Approximate values from a learned model for real and hypothetical materials (not simulated directly)

At the ML-r²SCAN level, Re2N (Pnma) shows a second-order elastic constant C33 of 625 GPa.
According to ML-r²SCAN, Zn₂AuAg₅ (#55) has a second-order elastic constant C33 of 137 GPa.
According to ML-r²SCAN+rVV10, CoSi₂Te₃As₄Se₈ (#15) has a second-order elastic constant C33 of 37 GPa.
According to ML-r²SCAN, SrBi4Ir4Pb7O24 (P21/c) has a second-order elastic constant C33 of 184 GPa.
At the ML-r²SCAN level, Cu₂Ca₄Ge₃ (#7) shows a second-order elastic constant C33 of 92 GPa.
According to ML-r²SCAN, PtRuHf (#1) has a second-order elastic constant C33 of 346 GPa.
At the ML-r²SCAN level, Co₂Ba₂Ge₂C (#42) shows a second-order elastic constant C33 of 83 GPa.
At the ML-r²SCAN level, Sr₇Ca₂Mg₇Mn₇Si₁₄Pd₇ (#1) shows a second-order elastic constant C33 of 122 GPa.
At the ML-r²SCAN+rVV10 level, Y₂NF₂ (#164) shows a second-order elastic constant C33 of 157 GPa.
According to ML-r²SCAN, Fr3MoO3(PO4) (C2/m) has a second-order elastic constant C33 of 58 GPa.
According to ML-r²SCAN, Co₃Al₂Mg₁₁Hf₂Y₁₂ (#12) has a second-order elastic constant C33 of 83 GPa.
At the ML-r²SCAN level, GaAlMn₄Ca₁₈ (#5) shows a second-order elastic constant C33 of 41 GPa.
According to ML-r²SCAN, Ca14Al16CuPd2Rh7 (R-3m) has a second-order elastic constant C33 of 122 GPa.
According to ML-r²SCAN, AsLiW2O8 (P-1) has a second-order elastic constant C33 of 106 GPa.
According to ML-r²SCAN, HfTi5C6 (C2/m) has a second-order elastic constant C33 of 512 GPa.
At the ML-r²SCAN level, Cu₁₂Zr₃Hf₁₃P₂ (#140) shows a second-order elastic constant C33 of 202 GPa.